Machine-learning estimates for possibly hypothetical materials (not simulated directly)

[ML-DFT (r2SCAN)] nickel monoaluminide(211) surface (Pm-3m): work function φ = 4.56 eV
[ML-DFT (PBEsol)] HfZr15Nb2WC19 (Pm), (001) surface: work function φ = 3.75 eV
[ML-r²SCAN+rVV10] Lu3Dy2Zn3(0001) surface (P6_3/mcm): work function φ = 3.10 eV
[ML-DFT (r2SCAN)] Nb2Ir6B(10-17) surface (R-3m): work function φ = 5.09 eV